{"compound": "triclinic KLuPo2", "space_group": "P1, No. 1", "method": "ML-r2SCAN+rVV10 shifted to the HSE06 gap", "refractive index at 589 nm": 3.3}
{"compound": "monoclinic Rb2SiS3", "space_group": "C2/m, No. 12", "system": "300 K", "method": "ML-r2SCAN+rVV10", "lattice thermal conductivity [W/(m K)]": 0.7}
{"compound": "RaAu2Sb", "space_group": "C2/m", "method": "ML-DFT-r2SCAN", "daylight through a 10 nm film [%]": 35}
{"compound": "K2Y2ZrS6", "space_group": "C2/m", "method": "ML-r2SCAN+rVV10 shifted to the HSE06 gap", "predicted onset above band gap [eV]": 0.65}
{"compound": "monoclinic K3VO3S", "space_group": "P21/m, No. 11", "system": "substitutional Ir impurity at the S site (Ir_S), growth conditions most conducive to defect formation", "method": "ML-r2SCAN with HSE06 band edges", "remark": "further charges may be stable", "formation energy with Fermi level at valence band top (charge 0) [eV]": 2.6}
{"compound": "tetragonal ScBiP2O8", "space_group": "I41/a, No. 88", "method": "ML-DFT-r2SCAN", "mean phonon frequency [cm-1]": 469}
{"compound": "Ti5Mn3VMoRu2", "space_group": "Cmmm", "method": "ML-DFT-r2SCAN", "reflectance (650 nm) [%]": 57}
{"compound": "orthorhombic Sn3Te2Se", "space_group": "Pnma, No. 62", "method": "ML-r2SCAN+rVV10", "elastic constant (C33) [GPa]": 45}